Estimates for ideal, clean interfaces

## Cmcm Nb2B3(010) on R-3m LaCuO2(01-12)
estimated r2SCAN+rVV10 results
remark: this method failed a lab check: work of separation
work of separation per unit area: 2.24 J/m2

## hexagonal WC (10-10)/orthorhombic Ba2ZnBi2 (010)
estimated r2SCAN+rVV10 results
remark: this method failed a lab check: work of separation
work of separation per unit area: 1.26 J/m2

## P63/mmc Cr2AlC(0001) on Im-3m Na(100)
estimated r2SCAN+rVV10 results
work of separation per unit area: 1.26 J/m2

## C15 ZrW2 (111)/hexagonal NdGa2 (0001)
estimated r2SCAN+rVV10 results
work of separation per unit area: 3.89 J/m2

## R-3 ZnTiO3(0001) on P63/mmc BN(0001)
estimated r2SCAN+rVV10 results
work of separation per unit area: 0.55 J/m2

## WC-type MoP (10-10)/orthorhombic Ag2SiO3 (001)
estimated r2SCAN+rVV10 results
remark: this method failed a lab check: work of separation
work of separation per unit area: 1.74 J/m2

## Pm-3m TaIr3(100) on Pm-3m HoTl(100)
estimated r2SCAN+rVV10 results
work of separation per unit area: 4.79 J/m2

## R32 Ni3Se2(01-12) on P63/mmc Co(0001)
estimated r2SCAN+rVV10 results
work of separation per unit area: 2.06 J/m2

## cubic SrHg (111)/hexagonal V2AlC (0001)
estimated r2SCAN+rVV10 results
work of separation per unit area: 2.37 J/m2

## CsCl-type YbPd (111)/monoclinic Nb2O5 (100)
estimated r2SCAN+rVV10 results
remark: this method failed a lab check: work of separation
work of separation per unit area: 1.55 J/m2

## Fm-3m Co2MnGa(100) on Fm-3m Al(100)
estimated r2SCAN+rVV10 results
work of separation per unit area: 4.96 J/m2

## orthorhombic ZrSi (001)/L10 NbIr (100)
estimated r2SCAN+rVV10 results
work of separation per unit area: 4.15 J/m2

## Ce(111) on WO3(001) (monoclinic tungsten trioxide structure)
estimated r2SCAN+rVV10 results
remark: this method failed a lab check: a work of adhesion's change between two substrates
interface separation energy: 3.08 J/m2

## Cu (001) on top of MoC (10−11)
estimated r2SCAN+rVV10 results
remark: this method has passed no lab check, and failed one on pairs that react
interface separation energy: 3.22 J/m2

## CsCl-type YbIn (100)/tetragonal TmOI (001)
estimated r2SCAN+rVV10 results
remark: this method failed a lab check: work of separation
work of separation per unit area: 1.15 J/m2

## hexagonal Ti2GaC (0001)/orthorhombic NiSi (001)
estimated r2SCAN+rVV10 results
work of separation per unit area: 4.22 J/m2